Machine-learning estimates, not calculations

At the surrogate r²SCAN+rVV10 level, Cmcm TaB(010) on Fm-3m Th(110) shows a work per unit area to separate the interface into two free surfaces of 3.75 J m-2.